Formula & Symmetry & Case & Functional & Remark & Result \\
\hline
double perovskite Ca2InTaO6 & - & (1 0 -1) surface, from the bulk band edges & ML-HSE06 & - & ionisation energy 7.55 eV \\
Hf5Te4 & I4/m, #87 & (1 1 0) surface & ML-r²SCAN & - & E_ad of H using r²SCAN -0.42 eV \\
amorphous Zr47Cu53 & - & - & ML-r²SCAN & a learned potential made the glass & volumetric mass density 7.47 g/cm3 \\
HgZnP2 & Pca21, #29 & temperature: 300 & ML-r²SCAN & - & isotropic average of the lattice thermal conductivity tensor at room temperature without isotopic disorder (phonon Boltzmann equation, r2SCAN meta-GGA) 1.28 W m-1 K-1 \\
CeYPdSe3 & Cmcm, #63 & - & ML-r2SCANh & without LO-TO splitting & top zone-centre optical mode 212 cm⁻¹ \\
6H-SiC(000-1) covered by IrTe2 & - & - & ML-r²SCAN & - & specific interfacial energy 1.03 J/m2 \\
Mg5CuPt6Au & C2/m, #12 & - & ML-r²SCAN & - & compression modulus 149 GPa \\
Y3KSiS7 & P63, #173 & T/K = 300 & ML-r²SCAN & - & isotopically pure lattice thermal conductivity 1.73 W m-1 K-1 \\
Ca2TiGeO6 & P21/c, #14 & - & ML-HSE06 & - & estimated band gap 4.72 eV \\
C in hcp Co at 900 K & - & - & ML-r²SCAN & - & free energy of solute segregation to grain boundaries -0.54 eV \\
titanium containing dissolved ruthenium at 650 kelvin & - & - & ML-r²SCAN & - & free energy of solute segregation to grain boundaries -0.54 eV \\
bilayer CrSiTe3 & - & - & ML-r2SCAN+rVV10 & this method failed a lab check & ideal work of separation 0.274 J/m2 \\
amorphous Ti0.6Hf0.4O1.22N0.52/4H-SiC insulator-semiconductor interface & - & - & ML-r2SCAN with hybrid band edges & a learned potential made the glass; this method failed a lab check & electron injection barrier -0.68 eV \\
ScAg2In4 & I4/mmm, #139 & - & ML-r²SCAN & - & plasma energy ħω_p 4.93 eV \\
Cd3TeS2 & Fdd2, #43 & In substitutional on Cd, under the most favorable growth conditions for the defect & ML-r2SCAN+rVV10 with HSE06 band edges & further charges may be stable & midgap formation energy -0.36 eV \\
SiSbSe glass (atomic ratio Si:Sb:Se = 29:15:56) & - & - & ML-r2SCAN with HSE06's shift & a learned potential made the glass; this method failed a lab check & estimated Tauc-plot optical bandgap 1.69 eV \\